A fitted model's guesses for materials that may not exist

compound; symmetry; case; functional; WF [eV]
PtTi3N2; P63/mmc; (10-12) surface; ML-r²SCAN; 3.48
tetragonal La₅Al₆Ag₁₆Pd₄₅(102) surface; P4/mmm, #123; -; ML-r²SCAN; 4.27
orthorhombic Ba₃Al₂O(110) surface; Cmcm, #63; -; ML-r2SCAN+rVV10; 2.16
Li3In4Bi4; Immm; (100) surface; ML-r2SCAN+rVV10; 3.98
orthorhombic Mg₅TiRh₆(110) surface; Cmmm, #65; -; ML-r²SCAN; 3.94
V3Ta2; I4/mmm; (105) surface; ML-r2SCAN+rVV10; 4.83
hexagonal Zr₂NbCdB₄(112̄1) surface; P6̄m2, #187; -; ML-r²SCAN; 3.83
tetragonal ZrNiPd₂(001) surface; P4/mmm, #123; -; ML-r²SCAN; 4.29
tetragonal TcTi₈N₄(310) surface; I4/m, #87; -; ML-r²SCAN; 3.65
rhombohedral Ca₂MnCr₂Ni₄Ir₆(011̄8) surface; R3̄m, #166; -; ML-r²SCAN; 4.12
hexagonal Zr₃Hf₂N₄(101̄7) surface; P6₃/mmc, #194; -; ML-GGA-PBEsol; 3.30
Mg; Fm-3m; (110) surface; ML-r²SCAN; 3.71